Surrogate-model predictions for real and hypothetical materials (not simulated directly)

compound, space group, theory, electronic permittivity by r2SCAN
Si5Ag2HgTe6SeS3, Cm, ML-DFT-r2SCAN, 6.94